Co4Ga3Ge (space group P4/mmm) / ML-DFT (r2SCAN) / heat of formation -0.11 eV/atom
Zr39Zn6Ge2Au13 (space group Pmm2) / ML-DFT (r2SCAN) / heat of formation -0.43 eV/atom
Y2Pd3ZnSn4 (space group P-4m2) / ML-DFT (r2SCAN) / heat of formation -0.66 eV/atom
Zr2AsBr2 (space group P-3m1) / ML-r2SCAN+D4 / heat of formation -1.53 eV/atom
Zr7Ni16P16Se (space group I4/m) / ML-DFT (r2SCAN) / heat of formation -0.88 eV/atom
Y2MnZn3Ga3 (space group Fm-3m) / ML-DFT (r2SCAN) / heat of formation -0.47 eV/atom
SrSnV2MoO11 (space group Cc) / ML-DFT (r2SCAN) / heat of formation -2.44 eV/atom
YGaP2O8 (space group Cmcm) / ML-DFT (r2SCAN) / heat of formation -2.77 eV/atom
ThSc7In6Se11S5 (space group Amm2) / ML-DFT (r2SCAN) / heat of formation -1.53 eV/atom
IrPdSn2 (space group P-3m1) / ML-r2SCAN+rVV10 / heat of formation -0.39 eV/atom
IrPtGe (space group F-43m) / ML-DFT (r2SCAN) / heat of formation -0.33 eV/atom
AgFe2V3O12 (space group P-1) / ML-r2SCAN+U / heat of formation -1.79 eV/atom
TlRh3S6 (space group Fm-3m) / ML-DFT (r2SCAN) / heat of formation -0.50 eV/atom
Hf2PdPt5 (space group Pbam) / ML-DFT (r2SCAN) / heat of formation -1.11 eV/atom
LaMg2Pd4Rh (space group R-3m) / ML-DFT (r2SCAN) / heat of formation -0.59 eV/atom
Sc2ZrFeC4 (space group Immm) / ML-DFT (r2SCAN) / heat of formation -0.51 eV/atom